Q: What does ML-r²SCAN+rVV10 give for orthorhombic Rb2Ag2TeS (Amm2)?
A: The distance to the next valence band is 0.210 eV.

Q: What does ML-r²SCAN give for orthorhombic HfZrTa2W8 (Fmmm)?
A: The lowest plasma frequency is 5.33 eV.